Formula & Theory & Remark & ΔEc (barrier for electrons) [eV] \\
\hline
film of amorphous Al2Hf2O7 on single-layer MoS2 & ML-r²SCAN with hybrid band edges & a learned potential made the glass; this method failed a lab check & 2.39 \\